Estimates, from a fitted model

For each compound: ML-estimated high-frequency dielectric constant; ML-estimated melting temperature T_m [K]; ML-estimated total thermal conductivity [W/(cm K)]; ML-estimated energy gap [eV]
Al0.4In0.6N: 5.3, 1931, 0.204, 2.38
GaBr0.75Cl2.25: 2.9, 345, 0.0126, 5.05
GeCl2: 4.4, 415, 0.0157, 4.09
WCl3 (tungsten(III) chloride): 4.2, 705, 0.0315, 2.29
CaRbBr3 (Pnma, No. 62): 2.8, 938, 0.0076, 6.40
Sc0.064Y0.576In0.13Ga0.23N: 6.6, 1872, 0.0245, 2.55
CaWBr2O7: 3.6, 857, 0.0132, 3.96
GaO (gallium monoxide): 3.9, 1619, 0.201, 3.39
LiCuI2: 4.0, 716, 0.0099, 3.70
H2Se (selane) (Pbcm, No. 57): 3.4, 306, 0.0395, 4.13
Ga1.85Al0.15S3: 5.3, 1335, 0.0209, 3.15
BrF (bromine monofluoride): 3.7, 250, 0.0132, 2.71
Pb1.83Mg0.2Nb1.8O6.39: 5.7, 1425, 0.0113, 3.48
YbBiS3: 9, 1443, 0.0101, 1.10
Cr2GeO4 (Pnma, No. 62): 5.3, 1734, 0.0328, 2.41
Pb3MgTa2O9: 5.6, 1596, 0.0146, 3.68
Se0.93Te0.07: 10, 519, 0.0096, 1.69
Sr2Te2As2Se3: 12, 993, 0.0064, 1.16
Fe0.89Cu0.11Cr2S4: 12, 1591, 0.0279, 0.98
AlCrO3: 4.2, 2409, 0.082, 3.65
SrCdSnO4: 3.9, 1860, 0.0269, 3.58
SrEu2SO3: 5.0, 1963, 0.0298, 2.08
Sc2Ti2O7: 5.2, 2031, 0.0324, 3.55
Pr2CdO4: 4.5, 1903, 0.0231, 3.52
Rb2CdBa4N4: 6.1, 1002, 0.0113, 0.90
BaIn2B2O7 (R32, No. 155): 3.2, 1680, 0.0384, 3.90
Ca3Ti2O7: 4.7, 2086, 0.0246, 3.44
Si0.24Sn0.76Te: 26, 843, 0.0097, 0.50
ZnTe0.1Se0.9: 6.1, 1679, 0.063, 2.44
Cd3Hg4K6Te10: 6.7, 898, 0.00357, 1.68
IrWO4: 7.8, 1676, 0.082, 1.19
CaAl2Ga2O7: 2.8, 1988, 0.0469, 5.62